{"compound": "monoclinic SrBi2O4 (100)/cubic Ni (110), fit 3", "method": "ML-r2SCAN+rVV10", "remark": "this method failed a lab check", "work of separation per unit area [J/m^2]": 1.31}
{"compound": "a-Zr0.56Al0.22B0.22O1.229N0.367", "method": "ML-r2SCAN with HSE06's shift", "remark": "a learned potential made the glass; this method failed a lab check", "predicted Tauc optical gap [eV]": 3.90}